Properties predicted by machine learning for known or invented materials.

With ML-r2SCAN with HSE06 band edges, we obtain for WGe₂ on top of SiGe(001) (remark: this method failed a lab check) an n-type Schottky barrier of 0.7 eV.